Estimates, from a fitted model

For each compound: ML-estimated energy gap [eV]; ML-estimated Debye characteristic temperature [K]; ML-estimated volume per atom [Å^3]
EuBr<sub>2</sub> | 3.5, 162, 32
RbV<sub>0.95</sub>Nb<sub>0.05</sub>O<sub>3</sub> | 3.0, 262, 17.2
Gd2CFeO6 | 2.8, 394, 11.8
DySc<sub>6</sub>Si<sub>4</sub>S<sub>16</sub>I<sub>5</sub> | 2.2, 238, 25
Ga<sub>0.3</sub>B<sub>0.7</sub>N | 5.3, 1029, 8.1
RbV(CuSe2)2 [Ama2] | 1.2, 188, 25
BaMg2H6 | 3.5, 429, 12.4
AlHCl<sub>2</sub> | 6.3, 266, 20
TlSbSe<sub>1.92</sub>Te<sub>0.08</sub> | 0.78, 150, 28
Ni2Mn3(SO3)4 | 3.8, 404, 12.5
Ag3PMo3O13 | 2.8, 255, 13.1
Ag<sub>5</sub>AlS<sub>4</sub> | 1.8, 182, 20
KAlTe<sub>2</sub> [I4/mcm] | 2.6, 176, 32
Cu<sub>4</sub>Ge<sub>7</sub>S<sub>16</sub> | 1.7, 280, 21
AgHg<sub>2</sub>AlS<sub>4</sub> | 1.7, 193, 23
CsNd0.2Sm0.8CdSe3 [Cmcm] | 2.4, 165, 32
Cu<sub>1.8</sub>Tl<sub>0.05</sub>Zn<sub>1.1</sub>SnS<sub>4.1</sub> | 1.5, 302, 20
NaTbO<sub>2</sub> | 5.6, 430, 14.0
RbTa<sub>3</sub>W<sub>2</sub>O<sub>12</sub> | 1.9, 379, 13.3
LiAl0.2In0.8Te2 | 1.9, 180, 31
Gd<sub>0.036</sub>La<sub>1.164</sub>Sr<sub>2.7</sub>RhO<sub>7.35</sub> | 1.0, 375, 14.6
EuH2BrO5 | 3.1, 282, 12.2
Na<sub>2</sub>Ge(HO)<sub>6</sub> | 5.5, 419, 9.7
TiS<sub>8</sub>Cl<sub>6</sub> [P-1] | 2.0, 177, 26